Estimated by a model fitted to DFT

[ML-r2SCAN+rVV10] Ni2In3 (0001) on a wurtzite CuI (0001)B substrate (remark: this method failed a lab check: work of separation): work of separation per unit area = 0.32 J/m²
[ML-r2SCAN+rVV10] SrZn2P2 (0001) on a SrMg2Sb2 (0001) substrate: work of separation per unit area = 0.9 J/m²
[ML-r2SCAN+rVV10] Fm-3m ScSe(100) on Pnma PtSi(011): work of separation per unit area = 1.79 J/m²
[ML-r2SCAN+rVV10] ZrRh3 (110) on a Ge (100) substrate (remark: this method failed a lab check: work of separation): work of separation per unit area = 3.61 J/m²
[ML-r2SCAN+rVV10] Im-3m Ta(111) on F-43m CdTe(111)B (remark: this method failed a lab check: work of separation): work of separation per unit area = 2.43 J/m²
[ML-r2SCAN+rVV10] HfSiS (001) on a SnO (001) substrate (remark: this method failed a lab check: work of separation): work of separation per unit area = 0.29 J/m²
[ML-r2SCAN+rVV10] SrZn2As2 (0001) on a BaMg2Bi2 (0001) substrate: work of separation per unit area = 0.93 J/m²
[ML-r2SCAN+rVV10] hexagonal YSi2 (10-10) on an AlSb (100) substrate (remark: this method failed a lab check: work of separation): work of separation per unit area = 1.05 J/m²